Pnma NdRhO3(100) on I4/mmm Cs2HgO2(001) was studied in ML-r2SCAN+rVV10 with HSE06 band edges (remark: 4f levels left out), where its valence offset (film less substrate) equals 0.59 eV.
a Cd2GeAs4(100)/Cu2ZnSnS4(100) heterostructure was studied in ML-r2SCAN+rVV10 with HSE06 band edges, where its valence offset (film less substrate) equals 0.51 eV.
a Ba2TiO4(10-1)/Te2SO7(010) heterostructure was studied in ML-r2SCAN+rVV10 with HSE06 band edges, where its valence offset (film less substrate) equals 2.44 eV.
Within ML-r2SCAN+rVV10 with HSE06 band edges, an AlAs(110)/tetragonal BaTiO3(100) heterostructure is found to have a valence offset (film less substrate) of 2.67 eV.
a RbF(100)/ZnSe2(100) heterostructure was studied in ML-r2SCAN+rVV10 with HSE06 band edges, where its valence offset (film less substrate) equals -2.24 eV.
Within ML-r2SCAN+rVV10 with HSE06 band edges, R-3m KPrS2(10-14) on P213 ZrOS(110) (remark: 4f levels left out) is found to have a valence offset (film less substrate) of 0.41 eV.
Within ML-r2SCAN+rVV10 with HSE06 band edges, a LiCl(100)/La4O4Se3(100) heterostructure is found to have a valence offset (film less substrate) of -2.53 eV.
a Bi2MgO6(110)/GaSb(110) heterostructure was studied in ML-r2SCAN+rVV10 with HSE06 band edges, where its valence offset (film less substrate) equals -1.94 eV.
Fm-3m RbH(110) on Fm-3m ZrO2(111) was studied in ML-r2SCAN+rVV10 with HSE06 band edges, where its valence offset (film less substrate) equals 1.62 eV.
Within ML-r2SCAN+rVV10 with HSE06 band edges, I41/a HfGeO4(001) on R-3c Ga2O3(01-12) is found to have a valence offset (film less substrate) of -0.44 eV.
a HgF2(100)/cubic ZnS(100) heterostructure was studied in ML-r2SCAN+rVV10 with HSE06 band edges, where its valence offset (film less substrate) equals -1.44 eV.
Within ML-r2SCAN+rVV10 with HSE06 band edges, a ZnTe(110)/SnO2(100) heterostructure, lattice match 3 is found to have a valence offset (film less substrate) of 3.03 eV.
a HgI2(001)/GeSb2Te4(0001) heterostructure was studied in ML-r2SCAN+rVV10 with HSE06 band edges, where its valence offset (film less substrate) equals -1.54 eV.
Within ML-r2SCAN+rVV10 with HSE06 band edges, a NaInSe2(10-14)/CaO(100) heterostructure is found to have a valence offset (film less substrate) of 0.79 eV.
Within ML-r2SCAN+rVV10 with HSE06 band edges, a RbSmO2(10-11)/Ba3Nb2O8(01-15) heterostructure (remark: 4f levels left out) is found to have a valence offset (film less substrate) of 1.41 eV.
Within ML-r2SCAN+rVV10 with HSE06 band edges, a MgO2H2(0001)/CaO2H2(0001) heterostructure is found to have a valence offset (film less substrate) of 0.12 eV.